Estimates from a network trained on simulations for real and hypothetical materials (not first-principles results).

| compound | space group | theory | electron effective mass [m_e] |
|---|---|---|---|
| BaMg2(PO4)2 | R-3 | ML-r2SCAN+U | 0.47 |
| ordered Mg0.5Zn0.5Te | I-42d | ML-r2SCAN+rVV10 | 0.180 |
| Ca3ZnOP2 | C2/m | ML-r2SCAN meta-GGA | 0.58 |
| Mn2I3F | Pnma | ML-r2SCAN+U+rVV10 | 1.83 |
| Ba2 S4 Sn1 | P21/m | ML-r2SCAN+rVV10 | 0.62 |
| ScIn11Au2S18 | P21 | ML-r2SCAN meta-GGA | 0.36 |
| ordered GdI0.5Br1.5 | C2/m | ML-r2SCAN+rVV10 | 3.6 |
| Ba2 Ca1 P6 Zr1 | P21 | ML-r2SCAN+rVV10 | 0.73 |
| Br1 N3 Na10 | Im-3m | ML-r2SCAN meta-GGA | 0.253 |
| FrLiO | P4/nmm | ML-r2SCAN+rVV10 | 0.35 |
| Cs2 O4 Te1 U1 | P42/nmc | ML-r2SCAN+rVV10 | 8.9 |
| Na2BaMoO(PO4)2 | Pnma | ML-r2SCAN+U | 10.6 |
| Ba3Er2O5I2 | I4/mmm | ML-r2SCAN meta-GGA | 0.58 |
| K2 N3 Re1 | P41212 | ML-r2SCAN+rVV10 | 1.10 |
| Ag2MgHfO4 | Pbcn | ML-r2SCAN meta-GGA | 0.59 |
| Na2S·5H2O | Cmcm | ML-r2SCAN meta-GGA | 0.44 |